# Predictions of a model fitted to DFT for materials that may not exist

* Mg3CeTh2N6 in C2/m: ML-DFT (r2SCAN) effective mass of a hole (m*<sub>h</sub>) 1.31 m_e
* Mn<sub>3</sub>Fe<sub>2</sub>Mo(AsO<sub>4</sub>)<sub>6</sub> in P1, No. 1: ML-r²SCAN+U effective mass of a hole (m*<sub>h</sub>) 8.9 m_e
* K<sub>2</sub>UPuN<sub>4</sub> (potassium uranium plutonium nitride) in P2/m, No. 10: ML-DFT (r2SCAN) effective mass of a hole (m*<sub>h</sub>) 1.76 m_e
* Ca7Ru2O12 in R32: ML-DFT (r2SCAN) effective mass of a hole (m*<sub>h</sub>) 12.1 m_e
* Ra<sub>3</sub>ZnTe<sub>4</sub> (radium zinc telluride) in Pnma, No. 62: ML-r²SCAN+rVV10 effective mass of a hole (m*<sub>h</sub>) 0.95 m_e
* ThVO<sub>4</sub>F in Cmc2<sub>1</sub>, No. 36: ML-DFT (r2SCAN) effective mass of a hole (m*<sub>h</sub>) 3.4 m_e
* RbEu(SeO4)2 in Fmm2: ML-DFT (r2SCAN) effective mass of a hole (m*<sub>h</sub>) 11.0 m_e
* Na2CeTa5O15 in P4/mbm: ML-r²SCAN+U effective mass of a hole (m*<sub>h</sub>) 30.5 m_e
* Ge<sub>2</sub>ICl<sub>3</sub>O<sub>2</sub> in C2/m, No. 12: ML-r²SCAN+rVV10 effective mass of a hole (m*<sub>h</sub>) 4.3 m_e
* Na<sub>3</sub>MoH<sub>6</sub> (sodium molybdenum hydride) in Fm-3m, No. 225: ML-DFT (r2SCAN) effective mass of a hole (m*<sub>h</sub>) 23.4 m_e
* Sr<sub>2</sub>CaHf<sub>4</sub>PbO<sub>12</sub> in Cm, No. 8: ML-DFT (r2SCAN) effective mass of a hole (m*<sub>h</sub>) 1.90 m_e
* C<sub>6</sub>H<sub>9</sub>NO<sub>7</sub>Se in P-1, No. 2: ML-r²SCAN+rVV10 effective mass of a hole (m*<sub>h</sub>) 10.1 m_e
* Pt<sub>2</sub>Ga<sub>2</sub>O<sub>7</sub> (platinum gallium oxide) in C2/m, No. 12: ML-DFT (r2SCAN) effective mass of a hole (m*<sub>h</sub>) 2.81 m_e
* W<sub>3</sub>Se<sub>10</sub> (tungsten selenide) in I-4, No. 82: ML-r²SCAN+rVV10 effective mass of a hole (m*<sub>h</sub>) 2.48 m_e
* Zn<sub>2</sub>MoO<sub>5</sub> (zinc molybdenum oxide) in C2/c, No. 15: ML-DFT (r2SCAN) effective mass of a hole (m*<sub>h</sub>) 2.17 m_e
* BiAc<sub>2</sub>WO<sub>6</sub> (bismuth actinium tungsten oxide) in R-3, No. 148: ML-r²SCAN+U effective mass of a hole (m*<sub>h</sub>) 2.13 m_e